Surrogate-model predictions (not simulated directly).

At the ML-r2SCAN+rVV10 level, InRb4Ge2Sb4S7 [P21, #4] shows a modulus of rigidity of 8.2 GPa. At the ML-r2SCAN+rVV10 level, HfWSe [P4/nmm] shows a modulus of rigidity of 58 GPa. At the ML-DFT (PBEsol) level, Zn4ZrSc [P-3m1, #164] shows a modulus of rigidity of 61 GPa. At the ML-r2SCAN+rVV10 level, Tl2Nb4O11 [C2] shows a modulus of rigidity of 44.5 GPa. At the ML-r2SCAN meta-GGA level, Os4ThNa2Si2P2 [I4/mmm, #139] shows a modulus of rigidity of 59 GPa. According to ML-r2SCAN meta-GGA, IrAl5Co4 [C2/m, #12] has a modulus of rigidity of 121 GPa. At the ML-r2SCAN+rVV10 level, Bi2Sn [P-3m1, #164] shows a modulus of rigidity of 20.3 GPa. At the ML-r2SCAN meta-GGA level, CsY2CuTe4 [C2/m] shows a modulus of rigidity of 18.5 GPa. According to ML-r2SCAN meta-GGA, Ta2FeN3 [P63/mmc, #194] has a modulus of rigidity of 172 GPa. According to ML-r2SCAN meta-GGA, Zn2NiSc3 [P-421c, #114] has a modulus of rigidity of 44.3 GPa. At the ML-r2SCAN meta-GGA level, AuPt6Cr [P4/mmm, #123] shows a modulus of rigidity of 69 GPa. At the ML-DFT (PBEsol) level, NiBa4Ge12 [Im-3m, #229] shows a modulus of rigidity of 35.4 GPa.